Approximate values from a learned model (not calculations).

Q: What does ML-r²SCAN give for CeGa4As12 [Im-3]?
A: The mean phonon frequency is 158 cm-1.

Q: What does ML-r²SCAN give for dicalcium stannate (Ca2SnO4) [Fddd]?
A: The mean phonon frequency is 323 cm-1.

Q: What does ML-r²SCAN give for C6H4CuN4O2 [P212121]?
A: The mean phonon frequency is 936 cm-1.

Task: estimate the ML-r²SCAN result for YBi2O4Br [P4/mmm].
Answer: mean phonon frequency 256 cm-1

Task: estimate the ML-r²SCAN+U result for Zn2NiTiO6 [P21/c].
Answer: mean phonon frequency 368 cm-1

Q: What does ML-r²SCAN give for SrCaTi2O6 [Pmc21]?
A: The mean phonon frequency is 333 cm-1.

Task: estimate the ML-r²SCAN result for Cs4Rb6Si15Sn5O45 [P21/m].
Answer: mean phonon frequency 442 cm-1

Task: estimate the ML-r²SCAN result for SrBe2Se3 [Cc].
Answer: mean phonon frequency 236 cm-1